Surrogate-model predictions for known or invented materials (not calculations):

Calculations on a fluorine-for-selenium substitution in K<sub>2</sub>ZnSnSe<sub>4</sub> (P4/nbm) with ML-HSE06 (remark: further charges may be stable) yield a charge-state transition level (+/0) referenced to the VBM of 1.56 eV.